Ni(001)/corundum-structured Ga2O3(01−12) interface; ML-r2SCAN+rVV10 with HSE06 band edges; Schottky barrier to the conduction band: 1.41 eV